Approximate values from a learned model for possibly hypothetical materials (not calculations):

Calculations on the interface of In0.875Ga0.125As0.4375P0.5625 with Hg0.125Zn0.3125Mg0.5625S0.125Se0.875, strained to GaSb (001) with ML-HSE06 with spin–orbit coupling (remark: this method failed a lab check) yield a barrier height for holes going from In0.875Ga0.125As0.4375P0.5625 to Hg0.125Zn0.3125Mg0.5625S0.125Se0.875 of 0.88 eV.

With ML-G0W0 with spin-orbit coupling, we obtain for orthorhombic OPoRb4 (space group Cmcm, no. 63) a predicted bandgap energy of 2.25 eV.

Calculations on a neutral Pr vacancy in KNaPrNbO5 (space group P4/nmm) (Pr-rich) with ML-r²SCAN yield a formation enthalpy of 13.62 eV.

With ML-r²SCAN, we obtain for tetragonal N2TaTi (100) (space group I4_1/amd, no. 141) a work function of 2.75 eV.